Surrogate-model predictions

rhombohedral As(0001)/rhombohedral KYS2(10-14) by ML-estimated r2SCAN+rVV10 (remark: this method failed a lab check: work of separation) → work of separation (WoS) 0.34 J/m2
Fm-3m Pb(100) on Cmcm ZrSi(001) by ML-estimated r2SCAN+rVV10 → work of separation (WoS) 1.5 J/m2
hexagonal WC(11-20)/mullite-type Bi2Al4O9(010) by ML-estimated r2SCAN+rVV10 (remark: this method failed a lab check: work of separation) → work of separation (WoS) 1.36 J/m2
film of Ca(111) on Sn-terminated 211 MAX-type Zr2SnC(0001) by ML-estimated r2SCAN+rVV10 (remark: this method has passed no lab check, and failed one on pairs that react) → interfacial cleavage energy 2.4 J/m2
cubic NiAl(110)/tetragonal Ni2B(101) by ML-estimated r2SCAN+rVV10 → work of separation (WoS) 3.85 J/m2
trigonal MgBr2(0001)/rhombohedral RbDyO2(10-11) by ML-estimated r2SCAN+rVV10 → work of separation (WoS) 0.19 J/m2
CsCl-type ThTe(110)/cubic ScPt(110) by ML-estimated r2SCAN+rVV10 → work of separation (WoS) 1.79 J/m2
Pm-3m ZrRu(100) on I4/mmm In(101) by ML-estimated r2SCAN+rVV10 → work of separation (WoS) 3.56 J/m2
cubic Fe(110)/cubic Ir3Ge7(110) by ML-estimated r2SCAN+rVV10 → work of separation (WoS) 3.58 J/m2
tetragonal CuAl2(110)/cubic YPt3(110) by ML-estimated r2SCAN+rVV10 → work of separation (WoS) 4.87 J/m2
hexagonal FeSn(20-21)/cubic HoTl(100) by ML-estimated r2SCAN+rVV10 → work of separation (WoS) 2.61 J/m2
film of Ag(111) on Sr-terminated cubic perovskite-type SrVO3(001) by ML-estimated r2SCAN+rVV10 (remark: this method has passed no lab check, and failed one on pairs that react) → interfacial cleavage energy 0.88 J/m2